Values estimated by a neural network for known or invented materials

Crystal; Functional; n-type Schottky barrier [eV]
Pt3Sn(111) on TeO2(100) (paratellurite structure); ML-r2SCAN+rVV10 with HSE06 band edges; 2.10
B-type pentoxide-structured Nb2O5 (110) with an Au (111) overlayer; ML-r2SCAN+rVV10 with HSE06 band edges; 1.93
Sn-ended orthorhombic perovskite-structured SrSnO3 (010) with a Bi (0001) overlayer; ML-r2SCAN+rVV10 with HSE06 band edges; 1.00
Sn(100) on LiF(110) (rock salt structure); ML-r2SCAN+rVV10 with HSE06 band edges; 6.11
rock salt-structured NaCl (110) with an Ag (111) overlayer; ML-r2SCAN+rVV10 with HSE06 band edges; 2.84
spinel-structured MgGa2O4 (001) with a NiAl (110) overlayer; ML-r2SCAN+rVV10 with HSE06 band edges; 1.26
Sn(100) on SrO(110) (rock salt structure); ML-r2SCAN+rVV10 with HSE06 band edges; 1.27
calcite-structured CaCO3 (10−14) with a Pb (001) overlayer; ML-r2SCAN+rVV10 with HSE06 band edges; 3.50
Pd(111) on LaGaO3(010) (orthorhombic perovskite structure); ML-r2SCAN+rVV10 with HSE06 band edges; 3.40
orthorhombic perovskite-structured NaTaO3 (120) with a Na (110) overlayer; ML-r2SCAN+rVV10 with HSE06 band edges; -0.39
zircon-structured HfSiO4 (100) with a La (111) overlayer; ML-r2SCAN+rVV10 with HSE06 band edges; 1.87
Pb(111) on SnO2-ended BaSnO3(001) (cubic perovskite structure); ML-r2SCAN+rVV10 with HSE06 band edges; -0.12
Na(110) on MgWO4(−111) (wolframite structure); ML-r2SCAN+rVV10 with HSE06 band edges; 0.29
rock salt-structured ScN (001) with a Mo (110) overlayer; ML-r2SCAN+rVV10 with HSE06 band edges; -0.30
orthorhombic perovskite-structured LaScO3 (010) with a Mo (110) overlayer; ML-r2SCAN+rVV10 with HSE06 band edges; 2.29
rock salt-structured KCl (110) with a Ni (001) overlayer; ML-r2SCAN+rVV10 with HSE06 band edges; 2.26
rock salt-structured KCl (001) with an Al (111) overlayer; ML-r2SCAN+rVV10 with HSE06 band edges; 2.68
Ga2O3 (0001) (corundum type) with a Rh (001) overlayer; ML-r2SCAN+rVV10 with HSE06 band edges; 1.87
Pt3Sn(111) on ZrO2(100) (polar orthorhombic hafnia structure); ML-r2SCAN+rVV10 with HSE06 band edges; 1.85
wurtzite-structured AlN (11−20) with a TiAl (101) overlayer; ML-r2SCAN+rVV10 with HSE06 band edges; 2.57
Al2O3 (100) (β-gallia type) with a Cd (0001) overlayer; ML-r2SCAN+rVV10 with HSE06 band edges; 2.41
scheelite-structured PbWO4 (101) with a Nb (110) overlayer; ML-r2SCAN+rVV10 with HSE06 band edges; 1.25
orthorhombic perovskite-structured SrHfO3 (001) with an Al (001) overlayer; ML-r2SCAN+rVV10 with HSE06 band edges; 1.30
bismite-structured Bi2O3 (010) with a W (110) overlayer; ML-r2SCAN+rVV10 with HSE06 band edges; 1.04
delafossite-structured CuAlO2 (01−12) with an Ag (001) overlayer; ML-r2SCAN+rVV10 with HSE06 band edges; 1.45
scheelite-structured PbWO4 (001) with a Co (0001) overlayer; ML-r2SCAN+rVV10 with HSE06 band edges; 1.53
ZrO2 (001) (baddeleyite type) with a Pt3Sn (111) overlayer; ML-r2SCAN+rVV10 with HSE06 band edges; 1.70
orthorhombic perovskite-structured LaGaO3 (120) with a Bi (0001) overlayer; ML-r2SCAN+rVV10 with HSE06 band edges; 2.37
BN (0001) (layered boron nitride type) with a Ta (110) overlayer; ML-r2SCAN+rVV10 with HSE06 band edges; 3.27
Au(001) on GeO2(110) (rutile structure); ML-r2SCAN+rVV10 with HSE06 band edges; 0.50
Mg(0001) on NaTaO3(010) (orthorhombic perovskite structure); ML-r2SCAN+rVV10 with HSE06 band edges; 0.00
Ag(111) on LiYF4(112) (scheelite structure); ML-r2SCAN+rVV10 with HSE06 band edges; 4.11